Approximate values: calculated results with some random noise added.

The value we adopt for the approximate HSE06 complex binding energy (positive if bound) for neutral defects of a pair made of Ga-site Mg and Ga-site Cu (Mg_Ga–Cu_Ga) in ZB GaAs is about 0.20 eV.
The complex binding energy (positive if bound) for neutral defects obtained with approximate HSE06 for a pair made of Hf-site La and Hf-site Ba (La_Hf–Ba_Hf) in monoclinic HfO2 (P2_1/c, No. 14) (remark: the host may rearrange around Ba_Hf–La_Hf(0); the host may rearrange around Ba_Hf(0)) is about -0.22 eV.
The complex binding energy (positive if bound) for neutral defects that approximate HSE06 assigns to a pair made of As-site Se and Ga-site B (Se_As–B_Ga) in zinc blende GaAs (F-43m, No. 216) is about -0.45 eV.
For reference, the approximate HSE06 complex binding energy (positive if bound) for neutral defects for a pair made of O-site N and O-site Cl (N_O–Cl_O) in monoclinic ZrO2 is about 3.3 eV.
In this work, the complex binding energy (positive if bound) for neutral defects for C on O's site next to C on O's site in monoclinic HfO2 (P21/c) (remark: a level of C_O–C_O may be missing) at the approximate HSE06 level is about 5.1 eV.
At the approximate HSE06 level, the complex binding energy (positive if bound) for neutral defects for a pair made of a substitutional Sn impurity and a substitutional Mg impurity (Sn_C–Mg_C) in diamond (C) is about 5.88 eV.
